Approximate values from a learned model for real and hypothetical materials (not first-principles results):

Calculations on tetragonal AuCrS₂O₈ in P4/nmm, tetragonal with ML-r2SCAN+U yield a heat of formation of -1.40 eV atom⁻¹.
Calculations on Ag2PtMoTe6 in P-3 with ML-r2SCAN+rVV10 yield a heat of formation of -0.14 eV atom⁻¹.
Calculations on monoclinic Bi₃LuO₆ in P2₁/c, monoclinic with ML-r2SCAN meta-GGA yield a heat of formation of -1.89 eV atom⁻¹.
Calculations on Sn2Ni3Zn in Fmmm with ML-r2SCAN meta-GGA yield a heat of formation of -0.12 eV atom⁻¹.
With ML-r2SCAN meta-GGA, we obtain for Ba7PdAu4 in Cm a heat of formation of -0.63 eV atom⁻¹.
Calculations on triclinic MoFr₁₀As₁₄O₂Te₂I₂ in P1, triclinic with ML-r2SCAN meta-GGA yield a heat of formation of -0.80 eV atom⁻¹.
Calculations on Ba2YBi2 in Ibam with ML-r2SCAN+rVV10 yield a heat of formation of -1.03 eV atom⁻¹.
With ML-r2SCAN meta-GGA, we obtain for Sc2GaAl3 in P63/mmc a heat of formation of -0.55 eV atom⁻¹.
Calculations on cubic TaPdBaKO₆ in F-43m, cubic with ML-r2SCAN meta-GGA yield a heat of formation of -2.27 eV atom⁻¹.
Calculations on ZrNiSi2 in Immm with ML-r2SCAN meta-GGA yield a heat of formation of -0.76 eV atom⁻¹.
With ML-r2SCAN meta-GGA, we obtain for La8In4Si6N3 in P21/m a heat of formation of -0.94 eV atom⁻¹.
Calculations on orthorhombic AgY₂Ge₃ in Fmmm, orthorhombic with ML-r2SCAN meta-GGA yield a heat of formation of -0.63 eV atom⁻¹.
Calculations on monoclinic SnPbO₄ in P2/c, monoclinic with ML-r2SCAN meta-GGA yield a heat of formation of -1.39 eV atom⁻¹.
Calculations on orthorhombic TcCaBaC₂ in Pnma, orthorhombic with ML-r2SCAN meta-GGA yield a heat of formation of -0.05 eV atom⁻¹.
With ML-GGA-PBEsol, we obtain for hexagonal Sn₄Pd₆Sc in P-6m2, hexagonal a heat of formation of -0.57 eV atom⁻¹.
Calculations on hexagonal Ta₃B₂P in P6₃/mmc, hexagonal with ML-r2SCAN meta-GGA yield a heat of formation of -0.85 eV atom⁻¹.
With ML-r2SCAN meta-GGA, we obtain for monoclinic IrRuTe₄ in P2₁/c, monoclinic a heat of formation of -0.31 eV atom⁻¹.
With ML-r2SCAN meta-GGA, we obtain for Tm5Ni2Pd in I4/mcm a heat of formation of -0.51 eV atom⁻¹.
With ML-HSE06 hybrid DFT, we obtain for monoclinic Cu₃AgNa₂O₆ in C2/m, monoclinic a heat of formation of -0.72 eV atom⁻¹.
With ML-r2SCAN meta-GGA, we obtain for cubic RhCaKH₆ in F-43m, cubic a heat of formation of -0.55 eV atom⁻¹.
Calculations on hexagonal Pt₂IrSn₃Y₃ in P-62m, hexagonal with ML-r2SCAN meta-GGA yield a heat of formation of -1.08 eV atom⁻¹.
With ML-r2SCAN meta-GGA, we obtain for tetragonal PuFeB₃Ir₄ in I-4, tetragonal a heat of formation of -0.49 eV atom⁻¹.
Calculations on AlNbPt6 in Fm-3m with ML-r2SCAN meta-GGA yield a heat of formation of -0.70 eV atom⁻¹.
Calculations on triclinic TiCu₃F₈ in P1, triclinic with ML-r2SCANh yield a heat of formation of -2.41 eV atom⁻¹.
Calculations on tetragonal Mg₁₁La in I4₁/amd, tetragonal with ML-r2SCAN meta-GGA yield a heat of formation of -0.06 eV atom⁻¹.
With ML-r2SCAN meta-GGA, we obtain for orthorhombic Be₃Ge₂SnAs₆ in Fdd2, orthorhombic a heat of formation of -0.22 eV atom⁻¹.
With ML-r2SCAN meta-GGA, we obtain for cubic Ru₆U₂B in Fm-3m, cubic a heat of formation of -0.40 eV atom⁻¹.
With ML-r2SCAN meta-GGA, we obtain for monoclinic Sn₂Ag₄Mg₃ in C2/m, monoclinic a heat of formation of -0.10 eV atom⁻¹.
With ML-r2SCAN+rVV10, we obtain for monoclinic Cd₂Se₃S in Pc, monoclinic a heat of formation of -0.46 eV atom⁻¹.
Calculations on rhombohedral In₃YNa₂S₆ in R-3m, rhombohedral with ML-r2SCAN+rVV10 yield a heat of formation of -1.25 eV atom⁻¹.
Calculations on tetragonal GaMg₃Ba₂Sb₄ in P-4m2, tetragonal with ML-r2SCAN+rVV10 yield a heat of formation of -0.76 eV atom⁻¹.
With ML-r2SCAN+U, we obtain for triclinic V₁₆CrMg₃O₃₆ in P1, triclinic a heat of formation of -2.48 eV atom⁻¹.